Learned estimates of DFT results for real and hypothetical materials (not first-principles results).

With ML-r2SCAN, we obtain for Ca3Ge2SiB6O18 (#1) an estimated VBM–CBM gap of 5.7 eV. Calculations on intermetallic LaAu4GaAl8 (#194) with ML-r2SCAN yield an estimated VBM–CBM gap of 0.0 eV. With ML-r2SCAN, we obtain for Ta13Ga3PdAu3C7 (P4/mmm) an estimated VBM–CBM gap of 0.0 eV. With ML-r2SCAN, we obtain for intermetallic CaAgSn (#62) an estimated VBM–CBM gap of 0.0 eV. With ML-r2SCAN, we obtain for Sc3CAs (#62) an estimated VBM–CBM gap of 0.0 eV. With ML-r2SCAN+U, we obtain for wolframite-type manganese tungstate an estimated VBM–CBM gap of 2.6 eV. Calculations on LaScGeBO8 (P212121) with ML-r2SCAN yield an estimated VBM–CBM gap of 0.2 eV. With ML-r2SCAN, we obtain for the cerium manganese copper arsenide Ce2Mn3Cu9As7 (#174) an estimated VBM–CBM gap of 0.0 eV. With ML-r2SCAN, we obtain for RhNb8Ge2Sb4 (#121) an estimated VBM–CBM gap of 0.0 eV. Calculations on ZrP2Se6 (#84) with ML-r2SCAN+rVV10 yield an estimated VBM–CBM gap of 1.3 eV. Calculations on Sr4BeZnPt2N2 (P3m1) with ML-r2SCAN yield an estimated VBM–CBM gap of 0.0 eV. Calculations on the bismuth tantalum oxide BiTa7O19 (#182) with ML-r2SCAN yield an estimated VBM–CBM gap of 3.6 eV.